Calculated results with some random noise added

| Formula | Space group | Case | Functional | Remark | Result |
|---|---|---|---|---|---|
| Si-I | - | nearest-neighbour pair of a vacancy left by a missing Si atom and an extra Li atom between lattice sites | approximate HSE06 | the atom fills the vacancy | location of ε(+1/0) above the valence band edge 0.22 eV |
| wurtzite GaN | P63mc | Li on Ga's site next to interstitial H | approximate HSE06 | - | binding energy evaluated at the conduction band's bottom 2.11 eV |
| MgO | Fm-3m | Na_Mg-V_Mg pair | approximate HSE06 | - | thermodynamic charge transition level (0/-1) from the valence band 1.35 eV |
| α-quartz SiO2 | - | complex of phosphorus on the silicon site and an oxygen atom at an interstitial site | approximate HSE06 | - | neutral-state association energy 3.84 eV |
| monoclinic HfO2 | - | single Mg atom replacing Hf and one Sc atom in place of a host Hf atom side by side | approximate HSE06 | - | transition level above valence band (0/-1) 1.4 eV |
| hexagonal La2O3 | - | Hf_La + V_La complex with charge -2 | approximate HSE06 | - | migration barrier (within the (0 0 1) plane) 1.32 eV |
| β-Ga2O3 | - | In_Ga-Li_Ga complex | approximate HSE06 | - | distance of the -1/-2 level below the conduction band 2.79 eV |
| w-AlN | - | complex of substitutional O on the N sublattice and Si substituting for Al | approximate HSE06 | - | binding energy for O_N(-1) + Si_Al(+1) → O_N–Si_Al(0) 1.49 eV |
| zinc-blende ZnSe | - | complex of nitrogen in place of one selenium atom and an extra, interstitial hydrogen atom | approximate HSE06 | - | binding energy (Fermi level at the valence band's top) 2.69 eV |
| monoclinic ZrO2 | P21/c | C on O's site next to Hf on Zr's site | approximate HSE06 | - | transition level above valence band (+4/+3) 2.47 eV |
| CaF2 | Fm-3m | interstitially diffusing Sn in the 0 charge state, fluorite-type | approximate HSE06 | r2SCAN's barrier changed by -0.34 eV from the smaller supercell to the larger, so it may not be converged in the cell's size | kinetic barrier to long-range diffusion (in all three dimensions) 0.81 eV |
| garnet Y3Al5O12 | - | interstitial Cl, q = -1 | approximate HSE06 | In r2SCAN a form with the displaced host atom further from the guest, or the host further rearranged, lies up to 0.7 eV below the lowest compact form | diffusion barrier (along [1 -1 1]) 0.92 eV |
| Rh | Fm-3m | vacancy-assisted Ag on Rh sites (with V_Rh), fcc | approximate r2SCAN | - | migration barrier (in all three dimensions) 2.27 eV |
| rhombohedral LaAlO3 | R-3c | Sr_La-H_i complex | approximate HSE06 | - | charge-neutral pair binding energy 5.91 eV |
| 4H-silicon carbide | - | S at the C position neighboring vanadium at the Si position | approximate HSE06 | - | complex binding energy (neutral defects, positive = bound) 2.44 eV |
| C | Fd-3m | oxygen replacing a carbon atom beside nitrogen on the carbon site | approximate HSE06 | - | ε(+1/0) referenced to the valence band edge 2.2 eV |
| Al2O3 | - | interstitial Cl [-1], θ-phase | approximate HSE06 | - | activation energy for migration (along [0 1 0]) 0.4 eV |
| bixbyite In2O3 | Ia-3 | Mg replacing an In atom next to Ti replacing an In atom | approximate HSE06 | the host may rearrange around Mg_In–Ti_In(+2) | ε(+2/+1) above the valence band maximum -0.07 eV |
| ZrSiO4 | I41/amd | Zr vacancy | approximate HSE06 | the host may rearrange around v_Zr(0) | 0/-2 level relative to the VBM 1.02 eV |
| tetragonal SrTiO3 | - | Nb_Ti-V_Ti pair | approximate HSE06 | sensitive to the host's soft mode; the perfect host can distort, which the reference lacks; the host may rearrange around Nb_Ti–v_Ti(+1); Nb_Ti–v_Ti can rearrange into a lower defect | transition level for +1/-3 relative to the VBM 0.81 eV |
| Hf0.5Zr0.5O2 in hafnia's polar orthorhombic form, with Hf and Zr in alternate (001) planes | - | Sc_Hf-Y_Zr pair | approximate HSE06 | - | 0/-2 level, VBM-referenced 1.06 eV |
| zinc-blende AlAs | F-43m | silicon atom occupying an aluminum site paired with the arsenic vacancy | approximate HSE06 | Si_Al–v_As can rearrange into a lower defect | binding energy (positive if they attract) (Fermi level at the conduction band's bottom) 0.94 eV |
| BeO | - | interstitially diffusing Pd, q = +2, wurtzite | approximate r2SCAN | - | diffusion barrier (in all three dimensions) 1.2 eV |
| zinc-blende CdTe | F-43m | Cl atom occupying a Te site beside As replacing a Te atom | approximate HSE06 | the host may rearrange around As_Te–Cl_Te(+2); the host may rearrange around As_Te(+1) | energy gain upon As_Te(+1) + Cl_Te(+1) → As_Te–Cl_Te(+2) -0.26 eV |